# Surrogate-model predictions for possibly hypothetical materials (not first-principles results)

an ML model of a dielectric-dependent hybrid with spin–orbit coupling gives a PbTi<sub>0.75</sub>Hf<sub>0.25</sub>O<sub>3</sub>/LaLuO<sub>3</sub> heterostructure grown on KTa<sub>0.5</sub>Nb<sub>0.5</sub>O<sub>3</sub>(001) (remark: this method failed a lab check) a valence band step from LaLuO<sub>3</sub> to PbHf<sub>0.25</sub>Ti<sub>0.75</sub>O<sub>3</sub> of 0.46 eV.
an ML model of a dielectric-dependent hybrid with spin–orbit coupling predicts that K0.5Ag0.5NbO3/Ba0.5Ca0.5Zr0.25Hf0.75O3 on PrScO3(001) (remark: this method failed a lab check) has a valence band step from Ba<sub>0.5</sub>Ca<sub>0.5</sub>Zr<sub>0.25</sub>Hf<sub>0.75</sub>O<sub>3</sub> to K<sub>0.5</sub>Ag<sub>0.5</sub>NbO<sub>3</sub> of 0.80 eV.
an ML model of a dielectric-dependent hybrid with spin–orbit coupling predicts that NaSbO3/Sr0.5Pb0.5Hf0.5Ti0.5O3 on AgTaO3(001) (remark: this method failed a lab check) has a valence band step from Sr<sub>0.5</sub>Pb<sub>0.5</sub>Hf<sub>0.5</sub>Ti<sub>0.5</sub>O<sub>3</sub> to NaSbO<sub>3</sub> of -1.81 eV.
an ML model of a dielectric-dependent hybrid with spin–orbit coupling gives a PbHfO<sub>3</sub>/K<sub>0.5</sub>Ag<sub>0.5</sub>Ta<sub>0.75</sub>Sb<sub>0.25</sub>O<sub>3</sub> heterostructure grown on PbHfO<sub>3</sub>(001) (remark: this method failed a lab check) a valence band step from K<sub>0.5</sub>Ag<sub>0.5</sub>Ta<sub>0.75</sub>Sb<sub>0.25</sub>O<sub>3</sub> to PbHfO<sub>3</sub> of 0.74 eV.
an ML model of a dielectric-dependent hybrid with spin–orbit coupling gives a β-Ga<sub>1.25</sub>Al<sub>0.75</sub>O<sub>3</sub>/β-In<sub>0.25</sub>Al<sub>0.75</sub>GaO<sub>3</sub> heterostructure grown on β-Al<sub>0.25</sub>In<sub>0.25</sub>Ga<sub>1.5</sub>O<sub>3</sub>(010) (remark: this method failed a lab check) a valence band step from β-Al<sub>0.75</sub>In<sub>0.25</sub>GaO<sub>3</sub> to β-Al<sub>0.75</sub>Ga<sub>1.25</sub>O<sub>3</sub> of 0.02 eV.
an ML model of a dielectric-dependent hybrid with spin–orbit coupling predicts that a Pb<sub>0.5</sub>Ba<sub>0.5</sub>SnO<sub>3</sub>/SrTiO<sub>3</sub> heterostructure grown on KTaO<sub>3</sub>(001) (remark: this method failed a lab check) has a valence band step from SrTiO<sub>3</sub> to Ba<sub>0.5</sub>Pb<sub>0.5</sub>SnO<sub>3</sub> of -0.11 eV.
an ML model of a dielectric-dependent hybrid with spin–orbit coupling gives a Na<sub>0.5</sub>K<sub>0.5</sub>TaO<sub>3</sub>/YScO<sub>3</sub> heterostructure grown on K<sub>0.5</sub>Ag<sub>0.5</sub>NbO<sub>3</sub>(001) (remark: this method failed a lab check) a valence band step from YScO<sub>3</sub> to K<sub>0.5</sub>Na<sub>0.5</sub>TaO<sub>3</sub> of -0.09 eV.
an ML model of a dielectric-dependent hybrid with spin–orbit coupling gives a KTaO<sub>3</sub>/BaZrO<sub>3</sub> heterostructure grown on Ba<sub>0.5</sub>Pb<sub>0.5</sub>TiO<sub>3</sub>(001) (remark: this method failed a lab check) a valence band step from BaZrO<sub>3</sub> to KTaO<sub>3</sub> of 0.08 eV.
an ML model of a dielectric-dependent hybrid with spin–orbit coupling predicts that a Ca<sub>0.5</sub>Ba<sub>0.5</sub>SnO<sub>3</sub>/CaSnO<sub>3</sub> heterostructure grown on KNbO<sub>3</sub>(001) (remark: this method failed a lab check) has a valence band step from CaSnO<sub>3</sub> to Ba<sub>0.5</sub>Ca<sub>0.5</sub>SnO<sub>3</sub> of 0.05 eV.
an ML model of a dielectric-dependent hybrid with spin–orbit coupling predicts that Sr0.5Ca0.5TiO3/NaSbO3 on SrTiO3(001) (remark: this method failed a lab check) has a valence band step from NaSbO<sub>3</sub> to Sr<sub>0.5</sub>Ca<sub>0.5</sub>TiO<sub>3</sub> of 1.03 eV.
an ML model of a dielectric-dependent hybrid with spin–orbit coupling gives LaAl0.75Sc0.25O3/K0.5Na0.5NbO3 on PrScO3(001) (remark: this method failed a lab check) a valence band step from K<sub>0.5</sub>Na<sub>0.5</sub>NbO<sub>3</sub> to LaAl<sub>0.75</sub>Sc<sub>0.25</sub>O<sub>3</sub> of -0.19 eV.
an ML model of a dielectric-dependent hybrid with spin–orbit coupling predicts that an AgNbO<sub>3</sub>/AgSbO<sub>3</sub> heterostructure grown on BaTiO<sub>3</sub>(001) (remark: this method failed a lab check) has a valence band step from AgSbO<sub>3</sub> to AgNbO<sub>3</sub> of 0.12 eV.
an ML model of a dielectric-dependent hybrid with spin–orbit coupling predicts that a β-AlGa<sub>0.75</sub>In<sub>0.25</sub>O<sub>3</sub>/β-AlGa<sub>0.5</sub>In<sub>0.5</sub>O<sub>3</sub> heterostructure grown on β-AlIn<sub>0.25</sub>Ga<sub>0.75</sub>O<sub>3</sub>(−201) (remark: this method failed a lab check) has a valence band step from β-AlIn<sub>0.5</sub>Ga<sub>0.5</sub>O<sub>3</sub> to β-AlIn<sub>0.25</sub>Ga<sub>0.75</sub>O<sub>3</sub> of -0.31 eV.
an ML model of a dielectric-dependent hybrid with spin–orbit coupling gives a β-Al<sub>0.75</sub>In<sub>0.5</sub>Ga<sub>0.75</sub>O<sub>3</sub>/β-Al<sub>1.25</sub>In<sub>0.5</sub>Ga<sub>0.25</sub>O<sub>3</sub> heterostructure grown on β-Al<sub>0.25</sub>Ga<sub>1.75</sub>O<sub>3</sub>(010) (remark: this method failed a lab check) a valence band step from β-Al<sub>1.25</sub>In<sub>0.5</sub>Ga<sub>0.25</sub>O<sub>3</sub> to β-Al<sub>0.75</sub>In<sub>0.5</sub>Ga<sub>0.75</sub>O<sub>3</sub> of 0.19 eV.
an ML model of a dielectric-dependent hybrid with spin–orbit coupling gives a CaGe<sub>0.5</sub>Sn<sub>0.5</sub>O<sub>3</sub>/NaSbO<sub>3</sub> heterostructure grown on PbTiO<sub>3</sub>(001) (remark: this method failed a lab check) a valence band step from NaSbO<sub>3</sub> to CaSn<sub>0.5</sub>Ge<sub>0.5</sub>O<sub>3</sub> of 0.23 eV.
an ML model of a dielectric-dependent hybrid with spin–orbit coupling predicts that a NaNb<sub>0.75</sub>Ta<sub>0.25</sub>O<sub>3</sub>/PbHfO<sub>3</sub> heterostructure grown on SrZr<sub>0.75</sub>Hf<sub>0.25</sub>O<sub>3</sub>(001) (remark: this method failed a lab check) has a valence band step from PbHfO<sub>3</sub> to NaTa<sub>0.25</sub>Nb<sub>0.75</sub>O<sub>3</sub> of -0.48 eV.
an ML model of a dielectric-dependent hybrid with spin–orbit coupling predicts that β-Al1.25In0.25Ga0.5O3/β-Al0.25In0.5Ga1.25O3 on β-Al0.25Ga1.75O3(001) (remark: this method failed a lab check) has a valence band step from β-Al<sub>0.25</sub>In<sub>0.5</sub>Ga<sub>1.25</sub>O<sub>3</sub> to β-Al<sub>1.25</sub>In<sub>0.25</sub>Ga<sub>0.5</sub>O<sub>3</sub> of -0.43 eV.
an ML model of a dielectric-dependent hybrid with spin–orbit coupling gives BaZrO3/Sr0.5Pb0.5ZrO3 on PbHf0.75Ti0.25O3(001) (remark: this method failed a lab check) a valence band step from Sr<sub>0.5</sub>Pb<sub>0.5</sub>ZrO<sub>3</sub> to BaZrO<sub>3</sub> of -1.27 eV.
an ML model of a dielectric-dependent hybrid with spin–orbit coupling predicts that a SrSn<sub>0.5</sub>Zr<sub>0.5</sub>O<sub>3</sub>/CaHfO<sub>3</sub> heterostructure grown on BaSn<sub>0.25</sub>Ti<sub>0.75</sub>O<sub>3</sub>(001) (remark: this method failed a lab check) has a valence band step from CaHfO<sub>3</sub> to SrZr<sub>0.5</sub>Sn<sub>0.5</sub>O<sub>3</sub> of -0.27 eV.
an ML model of a dielectric-dependent hybrid with spin–orbit coupling predicts that a SrSn<sub>0.5</sub>Zr<sub>0.5</sub>O<sub>3</sub>/PbSn<sub>0.75</sub>Hf<sub>0.25</sub>O<sub>3</sub> heterostructure grown on PbSnO<sub>3</sub>(001) (remark: this method failed a lab check) has a valence band step from PbHf<sub>0.25</sub>Sn<sub>0.75</sub>O<sub>3</sub> to SrZr<sub>0.5</sub>Sn<sub>0.5</sub>O<sub>3</sub> of -1.24 eV.
an ML model of a dielectric-dependent hybrid with spin–orbit coupling predicts that a SrSnO<sub>3</sub>/SrSn<sub>0.25</sub>Hf<sub>0.75</sub>O<sub>3</sub> heterostructure grown on NdGaO<sub>3</sub>(001) (remark: this method failed a lab check) has a valence band step from SrHf<sub>0.75</sub>Sn<sub>0.25</sub>O<sub>3</sub> to SrSnO<sub>3</sub> of -0.19 eV.
an ML model of a dielectric-dependent hybrid with spin–orbit coupling gives a Ca<sub>0.5</sub>Pb<sub>0.5</sub>Zr<sub>0.75</sub>Hf<sub>0.25</sub>O<sub>3</sub>/CaTiO<sub>3</sub> heterostructure grown on SrTiO<sub>3</sub>(001) (remark: this method failed a lab check) a valence band step from CaTiO<sub>3</sub> to Ca<sub>0.5</sub>Pb<sub>0.5</sub>Zr<sub>0.75</sub>Hf<sub>0.25</sub>O<sub>3</sub> of 1.11 eV.
an ML model of a dielectric-dependent hybrid with spin–orbit coupling predicts that a β-In<sub>0.5</sub>Al<sub>1.5</sub>O<sub>3</sub>/β-In<sub>0.25</sub>Al<sub>0.75</sub>GaO<sub>3</sub> heterostructure grown on β-AlGaO<sub>3</sub>(001) (remark: this method failed a lab check) has a valence band step from β-Al<sub>0.75</sub>In<sub>0.25</sub>GaO<sub>3</sub> to β-Al<sub>1.5</sub>In<sub>0.5</sub>O<sub>3</sub> of -0.19 eV.
an ML model of a dielectric-dependent hybrid with spin–orbit coupling predicts that a SrGe<sub>0.75</sub>Zr<sub>0.25</sub>O<sub>3</sub>/YSc<sub>0.5</sub>Al<sub>0.5</sub>O<sub>3</sub> heterostructure grown on LaAlO<sub>3</sub>(001) (remark: this method failed a lab check) has a valence band step from YAl<sub>0.5</sub>Sc<sub>0.5</sub>O<sub>3</sub> to SrZr<sub>0.25</sub>Ge<sub>0.75</sub>O<sub>3</sub> of -0.12 eV.
an ML model of a dielectric-dependent hybrid with spin–orbit coupling gives a β-Ga<sub>0.5</sub>Al<sub>1.5</sub>O<sub>3</sub>/β-Ga<sub>0.75</sub>Al<sub>1.25</sub>O<sub>3</sub> heterostructure grown on β-Al<sub>1.25</sub>Ga<sub>0.75</sub>O<sub>3</sub>(−201) (remark: this method failed a lab check) a valence band step from β-Al<sub>1.25</sub>Ga<sub>0.75</sub>O<sub>3</sub> to β-Al<sub>1.5</sub>Ga<sub>0.5</sub>O<sub>3</sub> of -0.09 eV.
an ML model of a dielectric-dependent hybrid with spin–orbit coupling predicts that the BiGa0.75Sc0.25O3–BiAl0.5Ga0.5O3 heterointerface grown on BiAl0.25Sc0.75O3(001) (remark: this method failed a lab check) has a valence band step from BiAl<sub>0.5</sub>Ga<sub>0.5</sub>O<sub>3</sub> to BiGa<sub>0.75</sub>Sc<sub>0.25</sub>O<sub>3</sub> of 0.10 eV.
an ML model of a dielectric-dependent hybrid with spin–orbit coupling predicts that a KNb<sub>0.25</sub>Ta<sub>0.75</sub>O<sub>3</sub>/SrHfO<sub>3</sub> heterostructure grown on LaInO<sub>3</sub>(001) (remark: this method failed a lab check) has a valence band step from SrHfO<sub>3</sub> to KTa<sub>0.75</sub>Nb<sub>0.25</sub>O<sub>3</sub> of 0.53 eV.
an ML model of a dielectric-dependent hybrid with spin–orbit coupling predicts that a β-AlGa<sub>0.5</sub>In<sub>0.5</sub>O<sub>3</sub>/β-Ga<sub>0.5</sub>Al<sub>1.5</sub>O<sub>3</sub> heterostructure grown on β-Al<sub>0.75</sub>In<sub>0.5</sub>Ga<sub>0.75</sub>O<sub>3</sub>(001) (remark: this method failed a lab check) has a valence band step from β-Al<sub>1.5</sub>Ga<sub>0.5</sub>O<sub>3</sub> to β-AlIn<sub>0.5</sub>Ga<sub>0.5</sub>O<sub>3</sub> of 0.26 eV.
an ML model of a dielectric-dependent hybrid with spin–orbit coupling gives a LaScO<sub>3</sub>/Ca<sub>0.5</sub>Pb<sub>0.5</sub>Zr<sub>0.5</sub>Hf<sub>0.5</sub>O<sub>3</sub> heterostructure grown on La<sub>0.5</sub>Y<sub>0.5</sub>Ga<sub>0.75</sub>In<sub>0.25</sub>O<sub>3</sub>(001) (remark: this method failed a lab check) a valence band step from Ca<sub>0.5</sub>Pb<sub>0.5</sub>Zr<sub>0.5</sub>Hf<sub>0.5</sub>O<sub>3</sub> to LaScO<sub>3</sub> of -1.08 eV.
an ML model of a dielectric-dependent hybrid with spin–orbit coupling predicts that a KNb<sub>0.25</sub>Ta<sub>0.75</sub>O<sub>3</sub>/Pb<sub>0.5</sub>Sr<sub>0.5</sub>TiO<sub>3</sub> heterostructure grown on PbTiO<sub>3</sub>(001) (remark: this method failed a lab check) has a valence band step from Sr<sub>0.5</sub>Pb<sub>0.5</sub>TiO<sub>3</sub> to KTa<sub>0.75</sub>Nb<sub>0.25</sub>O<sub>3</sub> of -1.17 eV.
an ML model of a dielectric-dependent hybrid with spin–orbit coupling gives a La<sub>0.5</sub>Y<sub>0.5</sub>Al<sub>0.5</sub>Sc<sub>0.5</sub>O<sub>3</sub>/BaTiO<sub>3</sub> heterostructure grown on Y<sub>0.5</sub>Bi<sub>0.5</sub>Ga<sub>0.75</sub>Lu<sub>0.25</sub>O<sub>3</sub>(001) (remark: this method failed a lab check) a valence band step from BaTiO<sub>3</sub> to La<sub>0.5</sub>Y<sub>0.5</sub>Al<sub>0.5</sub>Sc<sub>0.5</sub>O<sub>3</sub> of -0.31 eV.
an ML model of a dielectric-dependent hybrid with spin–orbit coupling gives β-Al0.5In0.25Ga1.25O3/β-Al0.75Ga1.25O3 on β-Lu2O3(010) (remark: this method failed a lab check) a valence band step from β-Al<sub>0.75</sub>Ga<sub>1.25</sub>O<sub>3</sub> to β-Al<sub>0.5</sub>In<sub>0.25</sub>Ga<sub>1.25</sub>O<sub>3</sub> of 0.08 eV.